Machine-learning estimates for possibly hypothetical materials

Zn_{Se} in WSeS (No. 186) was studied in ML-r2SCAN+rVV10 with HSE06 band edges (remark: further charges may be stable), where its acceptor ionization energy (0/-) equals 0.73 eV. Within ML-r2SCAN+rVV10 with HSE06 band edges, CuZn(110) on LiGaO2(010) (β-NaFeO2 structure) is found to have an n-type Schottky barrier of 1.66 eV. Ce3V6Co5Sn3MoAu3 (P4/mmm) was studied in ML-DFT (r2SCAN), where its plasma frequency ωp equals 2.03 eV. Within ML-DFT (r2SCAN), MgW on amorphous ZrO2 with 7 O/nm² between them (remark: a learned potential made the glass) is found to have a W_sep (unrelaxed) of 3.19 J/m2. CuRuSn4 (No. 123) was studied in ML-DFT (r2SCAN), where its plasma frequency ωp equals 4.91 eV. Within ML-RPBE, TiMo2In2C2 (0001) (No. 156) is found to have a RPBE ΔE_ads(*H) of 0.18 eV. 1L-ZrNCl on a TiS2 electrode was studied in ML-r2SCAN+rVV10 with HSE06 band edges (remark: this method failed a lab check), where its n-type Schottky barrier equals 1.37 eV. Si_{i} in Ca3SiO5 (No. 129) was studied in ML-r2SCAN with HSE06 band edges (remark: further charges may be stable), where its E(+/0) - E_VBM equals 4.02 eV. RbBaZr6Bi10 (No. 160) was studied in ML-r2SCAN+rVV10, where its formation energy from the elements equals -0.56 eV/atom. Within ML-DFT (r2SCAN), Zr6Sb2SeBr6 (No. 6) is found to have an elastic shear modulus of 15.3 GPa. the In2AsP(001)/Bi interface was studied in ML-DFT (r2SCAN), where its interfacial energy equals 0.55 J/m2. Al0.125Ga0.875As0.9375P0.0625/ZnS, coherently strained to (001)-oriented GaAs was studied in ML-HSE06 + SOC (remark: this method failed a lab check), where its valence band offset ΔEv (positive if lower in the second layer) equals 1.29 eV. the c-BN(110)/Ti2AlC interface was studied in ML-DFT (r2SCAN), where its interfacial energy equals 1.35 J/m2. Within ML-r2SCAN+rVV10, Pm-3m FeRh(110) on P-3m1 HfTe2(0001) (remark: this method failed a lab check) is found to have an ideal work of separation of 1.15 J/m2. Within ML-DFT (r2SCAN), Nd2CaO4 (I4/mmm) (remark: without LO-TO splitting) is found to have a highest Γ-point phonon frequency of 562 cm⁻¹. amorphous Al83Hf13Mo4 oxide was studied in ML-DFT (r2SCAN) (remark: a learned potential made the glass), where its DC dielectric constant equals 10.4. GaAl2P3 (No. 36) was studied in ML-r2SCAN, quasi-harmonic to first order, where its r2SCAN-calculated average linear thermal expansivity at T = 300 K equals 4.2 ppm/K. Ti3SiC2(0001) [P6_3/mmc] deposited on Cu2ZnSiS4(010) [Pmn2_1] was studied in ML-r2SCAN+rVV10 with HSE06 band edges (remark: this method failed a lab check), where its n-type Schottky barrier equals 1.31 eV. Within ML-r2SCAN+rVV10, amorphous Si52Ge30Al12Y6 oxide (remark: a learned potential made the glass) is found to have an E of 63 GPa. 1L-MoSi2N4 on a TaC(100) electrode was studied in ML-r2SCAN+rVV10, where its Wad (unrelaxed) equals 0.48 J/m2. Sc4Ni2RuIn (0001) (No. 166) was studied in ML-r2SCAN+rVV10, where its electron work function equals 3.88 eV. Mg6Pd2Au (No. 164) was studied in ML-DFT (r2SCAN), where its formation energy from the elements equals -0.47 eV/atom. Within ML-r2SCAN+rVV10, amorphous Si49Sn33Ga18 oxide (remark: a learned potential made the glass) is found to have an energy of formation from the elements of -2.33 eV/atom. The (112) surface of YHf2Sc2InPt2 (P-4m2) was studied in ML-DFT (r2SCAN), where its electron work function equals 3.62 eV. Ti2TaO2N3 (No. 63) was studied in ML-hybrid DFT (HSE06), where its ε∞ equals 7.59. The beryllium–indium anti-site defect pair in InBe2GaTe4 (No. 121) (charge: 0) was studied in ML-r2SCAN+rVV10, where its formation energy of a close antisite pair equals 0.22 eV. Within ML-r2SCAN, without spin-orbit coupling, over all directions, Mg3BeSe4 (Aea2) is found to have an effective mass of electrons of 0.246 m₀. B migration by the vacancy mechanism in AlB3 (P-4m2) (path: the easiest) was studied in ML-HSE06 on a learned potential's paths, where its migration energy ΔEm equals 1.22 eV. NbGe3 (111) (No. 221) was studied in an ML model of the study of adsorption in HSE06 (starting from r2SCAN's structures), where its energy of hydrogen adsorption with the Heyd–Scuseria–Ernzerhof (HSE06) functional equals 0.13 eV. Sn_{In} in In2TiO5 (No. 62) was studied in ML-r2SCAN with HSE06 band edges (remark: further charges may be stable), where its E(+/0) - E_VBM equals 3.63 eV. ScZn2Si (No. 123) was studied in ML-DFT (r2SCAN), where its ρ(300 K) equals 9.7 micro-ohm cm. Within ML-r2SCAN+rVV10, Sr8IrAu2 (No. 12) is found to have a formation energy from the elements of -0.33 eV/atom.